crystal; space group; system; theory; remark; transition level ε(-1/0) measured from the VBM [eV]
cubic TaRuAs; F-43m; arsenic-site silicon; ML-DFT-HSE06; further charges may be stable; 0.00
ekanite (Ca₂ThSi₈O₂₀); -; thorium-site samarium; ML-r2SCAN with HSE06 band edges; "further charges may be stable; 4f levels left out"; 1.75
cubic ordered Mg₀.₇₅Zn₀.₂₅S; P-43m; zinc-site gold; ML-r2SCAN with HSE06 band edges; further charges may be stable; 1.93
monoclinic Ba₅Ru₂O₉(O₂); C2/c; barium vacancy; ML-DFT-HSE06; further charges may be stable; 0.52
beta-BeO; -; oxygen-site titanium; ML-r2SCAN with HSE06 band edges; further charges may be stable; 5.82
orthorhombic CuP₂Se; Pbca; selenium-site nitrogen; ML-DFT-HSE06; further charges may be stable; 0.46
orthorhombic Y₂TeO₆; P2₁2₁2₁; interstitial hydrogen; ML-DFT-HSE06; further charges may be stable; 3.90
monoclinic BaAgScSe₃; P2₁/m; scandium-site magnesium; ML-r2SCAN+rVV10 with HSE06 band edges; further charges may be stable; 0.04
rhombohedral Bi₂MgZrS₆; R3; sulfur-site arsenic; ML-DFT-HSE06; further charges may be stable; 0.67
MgSiB13C4; R-3m; Os on C's site; ML-DD-RSH-CAM; further charges may be stable; 2.00
AgCd2InS4; I-42m; N on S's site; ML-DFT-HSE06; further charges may be stable; 0.62
orthorhombic ordered Hg₀.₅Cd₀.₅Te; Pbam; tellurium vacancy; ML-r2SCAN with HSE06 band edges; further charges may be stable; 0.98